Machine-learning estimates, not calculations

crystal & symmetry & system & functional & result \\
\hline
low quartz (silica) & - & complex of Si-site B and Si-site Y & ML-HSE06 & pair binding energy (energy released on pairing) for Fermi energy at the conduction band edge -0.58 eV \\
HfO2 & Pca21 & Al on Hf's site next to Hf on O's site & ML-estimated HSE06 & pair binding energy (energy released on pairing) for neutral defects 4.59 eV \\